Surrogate-model predictions

Formula, Symmetry, System, Theory, Result
tetragonal SrTiO3, I4/mcm, Fe on Ti's site next to interstitial H, ML-predicted HSE06, E_bind for (Fe_Ti–Hᵢ)⁰ from Fe_Ti⁻ + Hᵢ⁺ (energy cost of separating the pair) 0.08 eV
4H-SiC, P63mc, Ga on Si's site next to Te on Si's site, surrogate HSE06, E_bind for neutral pair from neutral constituents (energy cost of separating the pair) 2.63 eV
hafnium orthosilicate (HfSiO₄), I4₁/amd, Na_Hf–Fe_Hf pair, ML-predicted HSE06, E_bind for Fermi energy at the conduction band edge (energy cost of separating the pair) -1.94 eV
beta-silicon nitride, -, Nᵢ–P_N pair, surrogate HSE06, E_bind for Fermi energy at the conduction band edge (energy cost of separating the pair) -0.03 eV
monoclinic hafnia, P2₁/c, Mg_Hf–Lu_Hf pair, ML-HSE06, E_bind for (Lu_Hf–Mg_Hf)⁻ from Lu_Hf⁻ + Mg_Hf⁰ (energy cost of separating the pair) 0.4 eV
β-gallium(III) oxide, -, Fe_Ga–Fe_Ga pair, ML-estimated HSE06, E_bind for (Fe_Ga–Fe_Ga)⁰ from Fe_Ga⁰ + Fe_Ga⁰ (energy cost of separating the pair) 0.1 eV
diamond-cubic germanium, Fd-3m, Cᵢ–Y_Ge pair, ML-predicted HSE06, E_bind for Fermi energy at the valence band edge (energy cost of separating the pair) 1 eV
copper(I) oxide (Cu₂O), Pn-3m, Crᵢ–Mg_Cu pair, ML-estimated HSE06, E_bind for (Mg_Cu–Crᵢ)⁰ from Mg_Cu⁰ + Crᵢ⁰ (energy cost of separating the pair) 0.85 eV
rutile titania, -, Beᵢ–As_O pair, surrogate HSE06, E_bind for (As_O–Beᵢ)⁰ from As_O⁻ + Beᵢ⁺ (energy cost of separating the pair) 0.17 eV
zinc-blende GaAs, F-43m, Ti on Ga's site next to interstitial Mn, ML-predicted HSE06, E_bind for (Ti_Ga–Mnᵢ)⁺ from Ti_Ga⁰ + Mnᵢ⁺ (energy cost of separating the pair) 0.4 eV
rutile germania, P4₂/mnm, Naᵢ–P_O pair, ML-HSE06, E_bind for Fermi energy at the valence band edge (energy cost of separating the pair) -1.14 eV
alpha-aluminum oxide, R-3c, N_O–Ba_Al pair, ML-HSE06, E_bind for (Ba_Al–N_O)³⁺ from Ba_Al⁺ + N_O²⁺ (energy cost of separating the pair) 3.03 eV
diamond cubic silicon, Fd-3m, H_Si–Ge_Si pair, ML-HSE06, E_bind for (Ge_Si–H_Si)⁻ from Ge_Si⁰ + H_Si⁻ (energy cost of separating the pair) 0.2 eV
magnesia (MgO), Fm-3m, Mgᵢ–Ca_Mg pair, ML-HSE06, E_bind for neutral pair from neutral constituents (energy cost of separating the pair) 0.35 eV
alpha-calcium fluoride, -, N_F–Ag_Ca pair, ML-estimated HSE06, E_bind for Fermi energy at the conduction band edge (energy cost of separating the pair) -0.47 eV
ordered Hf₀.₅Zr₀.₅O₂, Pc, "Zn_Hf–Re_Hf pair, an ordered alloy", ML-predicted HSE06, E_bind for neutral pair from neutral constituents (energy cost of separating the pair) 5.09 eV
zinc-blende aluminum arsenide, F-43m, V_As–Ti_Al pair, ML-HSE06, E_bind for Fermi energy at the valence band edge (energy cost of separating the pair) -0.37 eV
CuAu-I ordered In₀.₅Ga₀.₅As, P-4m2, "Li_Ga–Be_Ga pair, an ordered alloy", ML-estimated HSE06, E_bind for neutral pair from neutral constituents (energy cost of separating the pair) 0.19 eV
h-BN, P63/mmc, Be on B's site next to interstitial O, estimated HSE06, E_bind for (Be_B–Oᵢ)⁰ from Be_B⁰ + Oᵢ⁰ (energy cost of separating the pair) 1.85 eV
rutile SnO2, P42/mnm, Si on Sn's site next to Si on Sn's site, ML-estimated HSE06, E_bind for neutral pair from neutral constituents (energy cost of separating the pair) 0.27 eV
hexagonal La2O3, P-3m1, Se on O's site next to interstitial N, ML-estimated HSE06, E_bind for (Se_O–Nᵢ)⁻ from Se_O⁰ + Nᵢ⁻ (energy cost of separating the pair) 0.16 eV
ZrSiO4, I41/amd, Cu on Zr's site next to F on O's site, ML-predicted HSE06, E_bind for Fermi energy at mid-gap (energy cost of separating the pair) 1.57 eV
bixbyite indium(III) oxide, Ia-3, Liᵢ–C_O pair, ML-estimated HSE06, E_bind for neutral pair from neutral constituents (energy cost of separating the pair) 0.14 eV
hexagonal gallium(III) nitride, -, Sn_Ga–Lu_Ga pair, ML-HSE06, E_bind for Fermi energy at the valence band edge (energy cost of separating the pair) -0.03 eV
2H-tungsten diselenide, -, Feᵢ–Al_W pair, estimated HSE06, E_bind for neutral pair from neutral constituents (energy cost of separating the pair) 2.8 eV
InGaZnO4, P2/m, "Mg on Zn's site next to Na on Zn's site, an ordered alloy", ML-estimated HSE06, E_bind for neutral pair from neutral constituents (energy cost of separating the pair) 0.04 eV
monoclinic zirconium dioxide, -, Zn_Zr–Sr_Zr pair, ML-estimated HSE06, E_bind for Fermi level at the host's own trapped hole's level (energy cost of separating the pair) 0.62 eV
cubic boron arsenide, -, Si_As–La_B pair, ML-estimated HSE06, E_bind for (La_B–Si_As)⁺ from La_B⁰ + Si_As⁻ + 2 h⁺ (energy cost of separating the pair) 0.4 eV
zinc telluride (ZnTe), F-43m, N_Te–Be_Zn pair, ML-HSE06, E_bind for (Be_Zn–N_Te)⁻ from Be_Zn⁰ + N_Te⁻ (energy cost of separating the pair) -0.06 eV
wurtzite zinc(II) oxide, P6₃mc, Oᵢ–Se_O pair, estimated HSE06, E_bind for (Se_O–Oᵢ)⁺ from Se_O⁰ + Oᵢ⁺ (energy cost of separating the pair) 0.29 eV
wurtzite AlN, P63mc, Be on Al's site next to Si on N's site, ML-predicted HSE06, E_bind for (Be_Al–Si_N)⁻ from Be_Al⁻ + Si_N⁰ (energy cost of separating the pair) 0.81 eV
zinc-blende gallium(III) phosphide, -, Se_P–Mn_Ga pair, surrogate HSE06, E_bind for Fermi energy at the conduction band edge (energy cost of separating the pair) 1.2 eV